crystal, space group, functional, highest spin moment in any atom-centred sphere [μ_B]
protactinium lanthanum ruthenium germanide PaLaRu₂Ge₄, "P1, triclinic", ML-DFT (r2SCAN), 0.59
strontium yttrium manganese selenide Sr₂YMnSe₅, "Cmc2₁, orthorhombic", ML-DFT (r2SCAN), 3.82
potassium vanadium bromide K₃VBr₆, "R3̄c, rhombohedral", ML-r2SCAN+U+rVV10, 1.86
Nb₂Co₃Ir₃ intermetallic, "Pmmm, orthorhombic", ML-DFT (r2SCAN), 1.38
RhFeRu2, P4/mmm, ML-DFT (r2SCAN), 3.11
La2MnNi3P4, P-4m2, ML-DFT (r2SCAN), 3.56
Na₃LaTlCu₉O₁₄, "Fm3̄m, cubic", ML-r2SCAN+U, 0.61
barium zirconium vanadium oxide BaZrV₂O₈, "C2/m, monoclinic", ML-DFT (r2SCAN), 0.80